Surrogate-model predictions (not simulated directly)

With ML-r2SCAN, we obtain for Ti2WMoC3 (Cm) an absolute value of the spin polarization at E$_{F}$ of 2.7 %.